Neural-network predictions for known or invented materials

Calculations on Tm on Ir's site in Y3IrO6 (R-3) with an ML model of the study of a defect (r²SCAN, against HSE06's band edges, with one trapped carrier's self-interaction removed) (remark: further charges may be stable) yield an E$_{form}$ (mid-gap Fermi level, growth conditions favoring the defect) of -0.4 eV.
With ML-DFT (r2SCAN), we obtain for the W–V antisite pair in V$_{4}$WFe$_{5}$ (P4/mmm) (charge: 0) an antisite pair formation energy (nearby sites) of -0.1 eV.
Calculations on Zr$_{4}$InN$_{2}$ (Cmcm) with ML-DFT (r2SCAN) yield an intrinsic resistivity at 300 K of 42 μΩ cm.
Calculations on ZrSiS (001) [P4/nmm]/Ba$_{2}$ZrO$_{4}$ (001) [I4/mmm], lattice match 2 with ML-r²SCAN+rVV10 with HSE06 band edges (remark: this method failed a lab check) yield an electron injection barrier of 3.7 eV.
Calculations on KCdSiAs$_{2}$ (P$\bar{1}$) with ML-DFT (r2SCAN) yield a r2SCAN high-frequency relative permittivity of 7.8.
With ML-DFT (r2SCAN), we obtain for Ga$_{6}$Pd$_{5}$Sn (Fm$\bar{3}$m) an intrinsic resistivity at 300 K of 23 μΩ cm.
With ML-r²SCAN+rVV10 with HSE06 band edges, we obtain for Te$_\text{i}$ in BeZn$_{7}$Te$_{8}$ (F$\bar{4}$3m) (remark: further charges may be stable) a transition level ε(+/0) measured from the VBM of 0.3 eV.
With ML-r²SCAN+rVV10, we obtain for Tl5IO4 (C2/m) a heat of formation of -0.7 eV per atom.
Calculations on Se$_\text{i}$ in MgCaSe$_{2}$ (P4/nmm) with ML-r²SCAN+rVV10 with HSE06 band edges (remark: further charges may be stable) yield a transition level ε(+/0) measured from the VBM of 0.5 eV.
Calculations on the (111) Co$_{2}$MoGe surface (Fm$\bar{3}$m) with ML-DFT (r2SCAN) yield a γ$_{surf}$ of 2.0 J m-2.
With ML-r²SCAN+rVV10, we obtain for 1L ZrSe$_{2}$ on an Ir (111) electrode a work of adhesion W$_{adh}$ for rigid separation of 1.4 J m-2.
Calculations on V$_{8}$N (110) [P4$_{2}$/mnm] on Zn (0001) [P6$_{3}$/mmc], lattice match 4 with ML-r²SCAN+rVV10 (remark: this method failed a lab check) yield a work of interfacial separation of 3.5 J m-2.
With ML-r²SCAN+rVV10, we obtain for Rb$_{3}$SiAsS$_{4}$ (P2$_{1}$3) (remark: without LO-TO splitting) a highest-frequency Γ mode without LO–TO splitting of 554 cm⁻¹.
With ML-r²SCAN+rVV10, we obtain for the (0001) TlMnInBr$_{6}$ surface (P$\bar{3}$1c) a γ$_{surf}$ of 0.1 J m-2.
Calculations on LiBe$_{4}$Al$_{2}$Sb$_{3}$Te$_{5}$ (P$\bar{4}$m2) with ML-DFT (r2SCAN) yield a m$_{h}$* of 0.4 m_0.
With ML-hybrid DFT (HSE06), we obtain for La$_{0.42}$Ti$_{0.31}$Mg$_{0.27}$O$_{1.52}$ glass (remark: a learned potential made the glass) an estimated band gap including tail states of 4.7 eV.
Calculations on Sb migration by the interstitial mechanism in SbTa (P4/mmm) (path: the easiest) with ML-r²SCAN on a learned potential's paths yield an activation energy for migration of 0.5 eV.
With ML-r²SCAN+U, we obtain for CrCu$_{5}$Pd$_{3}$O$_{14}$ (Cmmm) a bulk elastic modulus of 192 GPa.
Calculations on HfPtP (Pnma) with ML-DFT (r2SCAN) yield a plasma frequency of 3.1 eV.
Calculations on Be$_{2}$NbN$_{3}$ (Cmme) with ML-DFT (r2SCAN) yield a bulk elastic modulus of 194 GPa.
With ML-r²SCAN with HSE06 band edges, we obtain for Vac$_\text{Sr}$ in SrCuAs (P6$_{3}$/mmc) (remark: further charges may be stable) a transition level ε(0/-) measured from the VBM of 0.0 eV.
Calculations on Ba$_{2}$Co(SO$_{3}$)$_{3}$ (P$\bar{1}$) (absolute temperature 300 K) with ML-r²SCAN+U yield an isotope-pure lattice thermal conductivity (LTC) of 1.2 W/m·K.
With ML-r²SCAN+rVV10 with HSE06 band edges, we obtain for NaLuS$_{2}$ (0001) [R$\bar{3}$m] with a PbF$_{2}$ (111) [Fm$\bar{3}$m] overlayer a ΔE$_{v}$ (PbF$_{2}$ relative to NaLuS$_{2}$) of -2.6 eV.
Calculations on CaAlTiN$_{3}$ (Cc) with ML-hybrid DFT (HSE06) yield an estimated band gap E$_{g}$ of 3.9 eV.
Calculations on Tl$_{3}$Bi$_{2}$Cl$_{9}$ (P321) with ML-r²SCAN+rVV10 yield an electron effective mass m* of 0.9 m_0.
With ML-DFT (r2SCAN), we obtain for Se as a dilute alloying solute in elemental silver (P6$_{3}$/mmc) a heat of solution ΔH$_{sol}$ from the pure element of 0.1 eV.
With ML-DFT (r2SCAN), we obtain for Li$_{2}$BaCu$_{4}$ (I4/mmm) an estimated band gap E$_{g}$ of 0.0 eV.
With ML-r²SCAN+rVV10, we obtain for the (10$\bar{1}$1) BaAgP surface (P6$_{3}$/mmc) (from the bulk band edges) an E$_{vac}$ − E$_{VBM}$ of 2.2 eV.
Calculations on Ba$_{2}$GdPaO$_{6}$ (Fm$\bar{3}$m) with ML-hybrid DFT (HSE06) yield an estimated band gap E$_{g}$ of 5.3 eV.
With ML-HSE06 + spin-orbit coupling, we obtain for an Al$_{0.75}$Ga$_{0.25}$As$_{0.5}$P$_{0.5}$/Ge heterostructure on a (001) GaAs substrate (remark: this method failed a lab check) a ΔE$_{c}$ (Ge relative to Al$_{0.75}$Ga$_{0.25}$As$_{0.5}$P$_{0.5}$) of 0.1 eV.
Calculations on an AlP/GaSb heterostructure on a (001) AlP substrate with ML-HSE06 + spin-orbit coupling (remark: this method failed a lab check) yield a ΔE$_{c}$ (GaSb relative to AlP) of 0.2 eV.
Calculations on Zr2Si2AsSe (P4mm) with ML-DFT (r2SCAN) yield an estimated band gap E$_{g}$ of 0.0 eV.